Approximate values: calculated results with some random noise added.

In the case of a Sn_{Ga}-Sn_{Ga} pair in GaInO4Zn (P2/m, long-range-ordered alloy), the pair binding energy (positive = bound) for neutral defects from approximate HSE06 is about -0.8 eV.
The table lists the approximate HSE06 pair binding energy (positive = bound) for neutral defects for a Si_{In}-Si_{In} pair in CuAu-I ordered In0.5Ga0.5As (long-range-ordered alloy) as about -0.6 eV.
Checked the approximate HSE06 pair binding energy (positive = bound) for neutral defects for a Ca_{Al}-O_{N} pair in wurtzite AlN (P6_3mc) and got about 6.1 eV.
If approximate HSE06 is used for a P_{N}-Sc_{Ga} pair in wurtzite GaN (P6_3mc), the resulting pair binding energy (positive = bound) for neutral defects is about -0.60 eV.
The approximate HSE06 number for the pair binding energy (positive = bound) for neutral defects of Ca on Al's site next to a vacancy of Al in alpha-Al2O3 (R-3c) (remark: Ca_Al–v_Al(0) can rearrange into a lower defect; Ca_Al–v_Al can rearrange into a lower defect; v_Al can rearrange into a lower defect) is 1.67 eV.
Within approximate HSE06, the pair binding energy (positive = bound) for neutral defects for an In_{Si}-Co_{i} pair in diamond cubic Si comes to 1.65 eV.
The value we adopt for the approximate HSE06 pair binding energy (positive = bound) for neutral defects of an In_{Ga}-S_{As} pair in ZB AsGa is 0.39 eV.
For F on O's site next to Lu on Hf's site in monoclinic HfO2 (P21/c), approximate HSE06 gives the pair binding energy (positive = bound) for neutral defects as 5.16 eV.
Applied to Ga on Si's site next to Ga on Si's site in diamond cubic Si (Fd-3m), approximate HSE06 gives the pair binding energy (positive = bound) for neutral defects as 0.47 eV.
The predicted pair binding energy (positive = bound) for neutral defects for a Cl_{O}-Mg_{Zn} pair in wurtzite OZn, using approximate HSE06, is -0.37 eV.
With the approximate HSE06 functional, the pair binding energy (positive = bound) for neutral defects for a V_{Zn}-V_{Zn} pair in zinc-blende SZn (F-43m) (remark: v_Zn–v_Zn(0) can rearrange into a lower defect; v_Zn–v_Zn can rearrange into a lower defect) works out to about 1.24 eV.
This section concerns Na on Ca's site next to interstitial F in CaF2 (Fm-3m), whose pair binding energy (positive = bound) for neutral defects in approximate HSE06 is 0.66 eV.
The approximate HSE06 prediction for the pair binding energy (positive = bound) for neutral defects of a Cd_{In}-Mg_{In} pair in zinc-blende InP (remark: the host may rearrange around Cd_In–Mg_In(0)) is about 0.41 eV.
Within approximate HSE06, the pair binding energy (positive = bound) for neutral defects for an Al_{Mg}-Ga_{Mg} pair in periclase (MgO) comes to about 1.7 eV.
Note that the approximate HSE06 pair binding energy (positive = bound) for neutral defects for a W_{Hf}-V_{Hf} pair in monoclinic HfO2 (remark: the host may rearrange around W_Hf–v_Hf(0); W_Hf–v_Hf can rearrange into a lower defect; the host may rearrange around v_Hf(0)) is about 3.45 eV.
